A fitted model's guesses for known or invented materials (not calculations)

ML-r2SCAN+rVV10 run on Ir3 Ni4 Se1 Ta2 (No. 71) finished: predicted band gap = 0.00 eV
ML-DFT-r2SCAN run on Co2 Mg2 Rh2 Si2 Sr1 (No. 99) finished: predicted band gap = 0.00 eV
ML-r2SCAN+rVV10 run on Cl6 Hg1 Tl1 Y1 (No. 2) finished: predicted band gap = 3.05 eV
ML-DFT-r2SCAN run on Ge2 S6 Se1 (No. 157) finished: predicted band gap = 1.09 eV